Approximate values from a learned model for possibly hypothetical materials (not simulated directly)

According to ML-r2SCAN meta-GGA, Hf2PtCu (space group P21/m, No. 11) has a reflectance (650 nm) of 56 %. At the ML-r2SCAN meta-GGA level, SrRuAl4 (space group Pmma, No. 51) shows a reflectance (650 nm) of 44 %. At the ML-r2SCAN meta-GGA level, Sc2GaSr (space group Amm2) shows a reflectance (650 nm) of 51 %. At the ML-r2SCAN meta-GGA level, Fe2Al2Si3 (space group C2/m, No. 12) shows a reflectance (650 nm) of 47 %. At the ML-r2SCAN meta-GGA level, La18Co4WC4 (space group P321, No. 150) shows a reflectance (650 nm) of 55 %. At the ML-r2SCAN meta-GGA level, ScPd8 (space group I4/mmm) shows a reflectance (650 nm) of 62 %. According to ML-r2SCAN meta-GGA, Ca3MgGa3Ge2 (space group P-62m, No. 189) has a reflectance (650 nm) of 60 %. According to ML-r2SCAN meta-GGA, Pd5AlGe (space group P4/mmm) has a reflectance (650 nm) of 63 %. At the ML-r2SCAN meta-GGA level, BaCdIn (space group C2/m, No. 12) shows a reflectance (650 nm) of 54 %. At the ML-r2SCAN meta-GGA level, Sc2GeC (space group P63/mmc, No. 194) shows a reflectance (650 nm) of 56 %. At the ML-r2SCAN meta-GGA level, Sc2AuGa (space group P21/m, No. 11) shows a reflectance (650 nm) of 57 %. According to ML-r2SCAN meta-GGA, In6Au5Ge (space group Cmmm, No. 65) has a reflectance (650 nm) of 83 %.